Machine-learning estimates, not calculations

[estimated r2SCAN+rVV10] Na2O(111) [Fm-3m]/BaO2H2(001) [P2_1/c]: separation work = 0.81 J m-2
[estimated r2SCAN+rVV10] Cu2MgSiSe4(010) [Pmn2_1]/Ag3PS4(010) [Pmn2_1]: separation work = 0.69 J m-2
[estimated r2SCAN+rVV10] Fm-3m Pb(110) on F-43m CdSe(110) (remark: this method failed a lab check: work of separation): separation work = 0.53 J m-2
[estimated r2SCAN+rVV10] LaAlO3(10-14) [R-3c]/AlN(11-20) [P6_3mc]: separation work = 2.09 J m-2
[estimated r2SCAN+rVV10] CoAl(110) on Pd-ended PdCoO2(0001) (delafossite structure) (remark: this method has passed no lab check, and failed one on pairs that react): ideal work of separation (W_sep) = 5.02 J m-2
[estimated r2SCAN+rVV10] HfO2(011) [Pbca]/Fe2O3(01-12) [R-3c]: separation work = 2.04 J m-2
[estimated r2SCAN+rVV10] Fm-3m ZrB12(111) on Fm-3m Xe(111) (remark: this method failed a lab check: work of separation): separation work = 0.28 J m-2
[estimated r2SCAN+rVV10] Y3Ge5(001) [Fdd2]/B13C2(01-15) [R-3m]: separation work = 2.68 J m-2
[estimated r2SCAN+rVV10] Mo(110) [Im-3m]/Tc(0001) [P6_3/mmc]: separation work = 5.35 J m-2
[estimated r2SCAN+rVV10] Be(10-10) [P6_3/mmc]/Pa(110) [I4/mmm]: separation work = 3.4 J m-2
[estimated r2SCAN+rVV10] Nb3Si(110) [P4_2/n]/TbZn(110) [Pm-3m]: separation work = 3.03 J m-2
[estimated r2SCAN+rVV10] Pnma P2O5(100) on Fm-3m PbS(110): separation work = 0.21 J m-2